Machine-learning estimates, not calculations

formula	functional	remark	work of separation [J/m^2]
hexagonal Pd$_{2}$Ge (10$\bar{1}$0)/trigonal SiO$_{2}$ (10$\bar{1}$1)	ML-estimated r²SCAN+rVV10	this method failed a lab check: work of separation	1.8
orthorhombic NiSi (001)/cubic LaPb$_{3}$ (110)	ML-estimated r²SCAN+rVV10	-	2.1
Fm-3m PtIn2(111) on P63/mmc Ti2GaN(0001)	ML-estimated r²SCAN+rVV10	-	3.1
hexagonal PtSn (10$\bar{1}$0)/orthorhombic Bi$_{2}$S$_{3}$ (100)	ML-estimated r²SCAN+rVV10	this method failed a lab check: work of separation	0.7
orthorhombic BaAg$_{2}$ (011)/β-KBiS$_{2}$ (10$\bar{1}$4)	ML-estimated r²SCAN+rVV10	this method failed a lab check: work of separation	0.8
hexagonal Hf (10$\bar{1}$1)/antifluorite Li$_{2}$O (111)	ML-estimated r²SCAN+rVV10	this method failed a lab check: work of separation	1.2
hexagonal NbN (10$\bar{1}$2)/α-Pt$_{2}$Si (112)	ML-estimated r²SCAN+rVV10	-	3.9
rhombohedral Bi (01$\bar{1}$2)/monoclinic Pt$_{5}$Se$_{4}$ (001)	ML-estimated r²SCAN+rVV10	-	0.9